Predictions of a model fitted to DFT (not first-principles results):

Calculations on P vacancy in Cs3La2P7 (P212121) (in the growth that favours it most) with ML-r2SCAN with HSE06 band edges (remark: further charges may be stable) yield a formation energy with Fermi level in mid gap of 0.90 eV.
With an ML model of the study of a defect (r2SCAN+rVV10, against HSE06's band edges, with one trapped carrier's self-interaction removed), we obtain for a copper-on-zinc substitution in rhombohedral Mg4ZnSe5 (R3m) (remark: further charges may be stable) a defect's formation energy in mid-gap, under the growth that favours it of 0.36 eV.
Calculations on Se vacancy in CdZnSe2 (Pna21) (in the growth that favours it most) with ML-r2SCAN+rVV10 with HSE06 band edges (remark: further charges may be stable) yield a formation energy with Fermi level in mid gap of 1.57 eV.
Calculations on a missing zinc atom in cubic Zn8SSe7 (F-43m) (at the defect's most favorable μ limit) with ML-r2SCAN with HSE06 band edges (remark: further charges may be stable) yield a formation energy with Fermi level in mid gap of 1.07 eV.
With ML-r2SCAN with HSE06 band edges, we obtain for Ga on Ta's site in AlTaO4 (I-4m2) (in the growth that favours it most) (remark: further charges may be stable) a formation energy with Fermi level in mid gap of 1.80 eV.
With an ML model of the study of a defect (r2SCAN, against HSE06's band edges), we obtain for a hafnium-on-lutetium substitution in rhombohedral Lu3ScS6 (R3) (remark: further charges may be stable) a defect's formation energy in mid-gap, under the growth that favours it of -0.64 eV.
Calculations on an aluminum-on-titanium substitution in tetragonal PbTiO3 (I4/m) (at the defect's most favorable μ limit) with ML-r2SCAN with HSE06 band edges (remark: further charges may be stable) yield a formation energy with Fermi level in mid gap of 0.25 eV.
Calculations on a nickel-on-aluminum substitution in triclinic Na2Ca5Al2Si3O18 (P1) (at the defect's most favorable μ limit) with ML-r2SCAN with HSE06 band edges (remark: further charges may be stable) yield a formation energy with Fermi level in mid gap of 0.28 eV.
Calculations on a tin-on-bismuth substitution in monoclinic Bi2P4O13 (C2/c) (at the defect's most favorable μ limit) with ML-r2SCAN with HSE06 band edges (remark: further charges may be stable) yield a formation energy with Fermi level in mid gap of 1.13 eV.
With ML-r2SCAN with HSE06 band edges, we obtain for a missing platinum atom in tetragonal Ta4Pt5Sn5 (I-4) (at the defect's most favorable μ limit) (remark: further charges may be stable) a formation energy with Fermi level in mid gap of 2.35 eV.
Calculations on a bromine-on-oxygen substitution in orthorhombic MgGeO3 (Cmcm) (at the defect's most favorable μ limit) with ML-r2SCAN with HSE06 band edges (remark: further charges may be stable) yield a formation energy with Fermi level in mid gap of 3.26 eV.
With ML-r2SCAN with HSE06 band edges, we obtain for an oxygen antisite on the selenium site in monoclinic Ag2TiO2Se (C2/m) (at the defect's most favorable μ limit) (remark: further charges may be stable) a formation energy with Fermi level in mid gap of 1.46 eV.
Calculations on Cd on Te's site in Sr2CdTeO6 (C2/m) (in the growth that favours it most) with ML-r2SCAN with HSE06 band edges (remark: further charges may be stable) yield a formation energy with Fermi level in mid gap of 5.41 eV.
With ML-r2SCAN with HSE06 band edges, we obtain for an iodine-on-oxygen substitution in triclinic C6H18Cl2N2O4 (P1) (at the defect's most favorable μ limit) (remark: further charges may be stable) a formation energy with Fermi level in mid gap of 2.82 eV.
Calculations on P on S's site in Al3In5S12 (Pnma) (in the growth that favours it most) with ML-r2SCAN with HSE06 band edges (remark: further charges may be stable) yield a formation energy with Fermi level in mid gap of 1.18 eV.
Calculations on interstitial ruthenium in monoclinic Sr3HfO5 (P2/c) with an ML model of the study of a defect (r2SCAN, against HSE06's band edges) (remark: further charges may be stable) yield a defect's formation energy in mid-gap, under the growth that favours it of 4.23 eV.
With ML-r2SCAN with HSE06 band edges, we obtain for a tin-on-nitrogen substitution in orthorhombic GaAlN2 (Pmc21) (at the defect's most favorable μ limit) (remark: further charges may be stable) a formation energy with Fermi level in mid gap of 7.28 eV.
Calculations on interstitial hydrogen in monoclinic PdO2 (P21/c) (at the defect's most favorable μ limit) with ML-r2SCAN with HSE06 band edges (remark: further charges may be stable) yield a formation energy with Fermi level in mid gap of 0.42 eV.
Calculations on interstitial hydrogen in monoclinic Cu3Ga3Te4Se2 (C2) (at the defect's most favorable μ limit) with ML-r2SCAN+rVV10 with HSE06 band edges (remark: further charges may be stable) yield a formation energy with Fermi level in mid gap of 1.89 eV.
With an ML model of the study of a defect (r2SCAN+rVV10, against HSE06's band edges), we obtain for a calcium-on-indium substitution in tetragonal In2SnS (I-42d) (remark: further charges may be stable) a defect's formation energy in mid-gap, under the growth that favours it of 2.08 eV.
Calculations on a fluorine-on-oxygen substitution in trigonal GeO2 (P3121) (at the defect's most favorable μ limit) with ML-r2SCAN with HSE06 band edges (remark: further charges may be stable) yield a formation energy with Fermi level in mid gap of 0.19 eV.
With an ML model of the study of a defect (r2SCAN, against HSE06's band edges, with one trapped carrier's self-interaction removed), we obtain for Sn on S's site in MgZnS2 (F-43m) (remark: further charges may be stable) a defect's formation energy in mid-gap, under the growth that favours it of 3.23 eV.
With an ML model of the study of a defect (r2SCAN, against HSE06's band edges), we obtain for interstitial hydrogen in orthorhombic MnHgSeBr (Pmma) (remark: further charges may be stable) a defect's formation energy in mid-gap, under the growth that favours it of 1.48 eV.